Predictions of a model fitted to DFT for known or invented materials (not calculations):

ML-r²SCAN run on HfPbO4 (space group P2_1/c) finished: electronic contribution to the dielectric constant from r2SCAN = 5.34
ML-r²SCAN run on Tl2V3O8 (space group P4/nmm) finished: electronic contribution to the dielectric constant from r2SCAN = 4.59
ML-HSE run on BeSrTe2 (space group Pmn2_1) finished: high-frequency dielectric constant = 6.03
ML-PBE0 run on KGaTi2O6 (space group R-3) finished: high-frequency dielectric constant = 3.40
ML-HSE run on NbZn3In6B3S18 (space group I-4) finished: high-frequency dielectric constant = 6.18
ML-HSE run on SrMg2O3 (space group Pmmn) finished: high-frequency dielectric constant = 3.15
ML-HSE run on Co4Ga3Sb5O16 (space group R32) finished: high-frequency dielectric constant = 4.07
ML-HSE run on Sr3La4O9 (space group R3) finished: high-frequency dielectric constant = 3.59
ML-r²SCAN run on PrInTeS2O2 (space group C2/m) finished: electronic contribution to the dielectric constant from r2SCAN = 6.88
ML-HSE run on YNb7O19 (space group P-6c2) finished: high-frequency dielectric constant = 5.16
ML-HSE run on CsNaHgPdBr6 (space group I4/mmm) finished: high-frequency dielectric constant = 3.94
ML-HSE run on NaMg2InS4 (space group Fm-3m) finished: high-frequency dielectric constant = 5.27